These calculated values have been blurred a little, so none is exact.

The approximate HSE06 with spin–orbit coupling value of the hole barrier from the first layer into the second for Al0.75Ga0.25As0.1875Sb0.8125/gallium antimonide on GaSb(110) is about -0.3 eV.
Q: What is the approximate r2SCAN+rVV10 with HSE06 band edges hole barrier for Fm-3m Co(100) on Pm-3m ScF3(100) (remark: this method failed a lab check: a barrier's change between two metals on one substrate)? A: about 7.09 eV.
For Ru migration by the vacancy mechanism in Ti (P63/mmc, hcp, on Ti's site, paired with a vacancy of Ti), we find the approximate r2SCAN activation energy of diffusion to be about 3.12 eV.
For migration of the Ga interstitial in orthorhombic Si2N2O (Cmc21, singly positive), the migration barrier (along [0 0 1]) at the approximate r2SCAN level of theory is about 1.2 eV.
For a defect pair of a F atom occupying an O lattice site and a N atom occupying an O lattice site in hafnon (HfSiO4), we find the approximate PBE0 transition level above valence band (+3/+2) to be about 1.12 eV.
Density functional theory with approximate r2SCAN puts the unrelaxed work of separation for the hafnium oxide–crystalline molybdenum monocarbide interface (remark: a learned potential made the glass) at 1.23 J/m².
Q: What is the approximate r2SCAN migration barrier (in all three dimensions) for B-vacancy-assisted migration of B-site Ti in zinc-blende BN (F-43m, doubly negative)? A: about 5.17 eV.
When a defect pair of the H interstitial and the H interstitial in bixbyite Y2O3 is treated with approximate PBE0, the binding energy (positive if they attract) (H_i(+1) + H_i(+1) → H_i–H_i(+2)) is -0.41 eV.
Density functional theory with approximate HSE06 with spin–orbit coupling puts the hole barrier from the first layer into the second for Al0.75Ga0.25Sb/In0.875Ga0.125As on Al0.6875Ga0.3125Sb(001) at 0.3 eV.
